{"formula": "HfH2(101) (I4/mmm) deposited on Pd2B(110) (Pnnm)", "xc": "ML-r2SCAN+rVV10", "remark": "this method failed a lab check", "work of separation [J/m^2]": 2.53}
{"formula": "S6ScTm3", "sg": "F222", "xc": "ML-DFT (r2SCAN)", "high-frequency dielectric constant ε∞ (r2SCAN)": 5.89}
{"formula": "LiO14Re3SiU2", "sg": "Cmc21", "xc": "ML-r2SCAN+U", "shear modulus μ [GPa]": 82}
{"formula": "β-Al0.5In0.25Ga1.25O3/β-Al1.5In0.25Ga0.25O3 heterojunction (substrate: β-Al1.25Ga0.75O3(001))", "xc": "an ML model of a dielectric-dependent hybrid+SOC", "remark": "this method failed a lab check", "band offset CBM(β-Al1.5In0.25Ga0.25O3) − CBM(β-Al0.5In0.25Ga1.25O3) [eV]": 0.74}
{"formula": "F12MgZn3", "sg": "R-3c", "xc": "ML-hybrid DFT (HSE06)", "predicted band-gap energy [eV]": 0.00}
{"formula": "Ir6NbZn5", "sg": "Cmmm", "xc": "ML-DFT (r2SCAN)", "bulk modulus B [GPa]": 242}
{"formula": "Cr-doped Ag at 600 K", "xc": "ML-DFT (r2SCAN)", "grain boundary segregation free energy [eV]": -0.04}
{"formula": "CdS", "sg": "F-43m", "case": "S migration by the interstitial mechanism, path: the easiest", "xc": "ML-r2SCAN+rVV10 on a learned potential's paths", "diffusion energy barrier [eV]": 0.42}
{"formula": "YCu5/c-BN(001) metal-semiconductor junction", "xc": "ML-DFT (r2SCAN)", "interface energy [J/m^2]": 3.29}
{"formula": "GdMoN3", "sg": "C2/c", "xc": "ML-DFT (r2SCAN)", "hole effective mass mp* [m_0]": 1.73}
{"formula": "PdRu2Zr2", "sg": "Immm", "xc": "ML-DFT (r2SCAN)", "shear modulus μ [GPa]": 42.9}
{"formula": "Ba6GeTe3P2Pt4", "sg": "P42/mnm", "xc": "ML-DFT (r2SCAN)", "remark": "without LO-TO splitting", "ω_max(Γ) [cm⁻¹]": 334}